Crystal, Method, Schottky barrier to the conduction band [eV]
In(101)/thortveitite-structured Sc2Si2O7(111), ML-r2SCAN+rVV10 with HSE06 band edges, 1.91
CoAl(110)/orthorhombic perovskite-structured LaScO3(010), ML-r2SCAN+rVV10 with HSE06 band edges, 2.92
Sb(0001)/rock salt-structured KCl(110), ML-r2SCAN+rVV10 with HSE06 band edges, 3.51
Sn(100)/orthorhombic perovskite-structured CaSnO3(001), ML-r2SCAN+rVV10 with HSE06 band edges, 0.67
Ba(110)/fluorite-structured PbF2(110), ML-r2SCAN+rVV10 with HSE06 band edges, 1.34
CuAu(101) on SnO2(110) (rutile structure), ML-r2SCAN+rVV10 with HSE06 band edges, -0.11
Pt3Sn(111)/sinoite-structured Si2N2O(110), ML-r2SCAN+rVV10 with HSE06 band edges, 4.69
Sn(100)/rutile-structured MgF2(100), ML-r2SCAN+rVV10 with HSE06 band edges, 2.26
Ag(111)/rutile-structured MgF2(101), ML-r2SCAN+rVV10 with HSE06 band edges, 3.12
Na(110)/Ca-terminated orthorhombic perovskite-structured CaSnO3(010), ML-r2SCAN+rVV10 with HSE06 band edges, 0.20
Na(110)/Li-terminated γ-LiAlO2-structured LiAlO2(101), ML-r2SCAN+rVV10 with HSE06 band edges, 1.21
Mg(0001)/thortveitite-structured Y2Si2O7(110), ML-r2SCAN+rVV10 with HSE06 band edges, 1.60